These calculated values have been blurred a little, so none is exact.

Q: What is the approximate HSE06 hybrid DFT binding energy E_b for Fermi energy at the conduction band edge (energy released on pairing) for the Si–N complex (Si_Ga–N_O) in β-Ga2O3 (C2/m)? A: 0.55 eV.
The entry for S on N's site next to a vacancy of N in wurtzite AlN (P63mc) records the approximate r2SCAN meta-GGA binding energy E_b for S_N⁺¹ + Va_N⁺¹ -> (S_N–Va_N)⁺² (energy released on pairing) as -0.1 eV.
Turning to Hf on Al's site next to a vacancy of Al in α-Al2O3 (R-3c) (remark: v_Al can rearrange into a lower defect), the approximate HSE06 hybrid DFT binding energy E_b for Hf_Al⁺¹ + Va_Al⁻² -> (Hf_Al–Va_Al)⁻¹ (energy released on pairing) amounts to 1.8 eV.
Estimated binding energy E_b for C_i⁻¹ + O_i⁰ -> (C_i–O_i)⁻¹ (energy released on pairing) for the O–C complex (O_i–C_i) in 4H-SiC (P6_3mc) (approximate HSE06 hybrid DFT): about 2.12 eV.
We report the approximate PBE0 binding energy E_b for Hf_Si⁰ + O_i⁰ -> (Hf_Si–O_i)⁰ (energy released on pairing) for the O–Hf complex (O_i–Hf_Si) in β-Si3N4 (P6_3/m) as 1.14 eV.
We consider the Mg–Mg complex (Mg_Hf–Mg_Hf) in orthorhombic HfO2 (Pca2_1) (remark: the host may rearrange around Mg_Hf–Mg_Hf(0); the host may rearrange around Mg_Hf(0)), for which the approximate PBE0 binding energy E_b for Mg_Hf⁰ + Mg_Hf⁰ -> (Mg_Hf–Mg_Hf)⁰ (energy released on pairing) is 1.58 eV.
Modelling the N–Mg complex (N_O–Mg_Al) in θ-Al2O3 (C2/m) with approximate PBE0, one finds that the binding energy E_b for Mg_Al⁻¹ + N_O⁰ -> (Mg_Al–N_O)⁻¹ (energy released on pairing) is -0.15 eV.
The approximate HSE06 hybrid DFT value of the binding energy E_b for B_Si⁻¹ + H_i⁻¹ -> (B_Si–H_i)⁻² (energy released on pairing) for the H–B complex (H_i–B_Si) in α-quartz SiO2 (remark: B_Si–H_i(-2) is lower with its parts further apart; the host may rearrange around B_Si–H_i(-2)) is about -0.92 eV.
